Machine-learning estimates for possibly hypothetical materials.

We ran ML-HSE on NaLiV2Pb2O8 [Pnma] and found that its electronic polarizability αe is 23.5 Å³ per formula unit.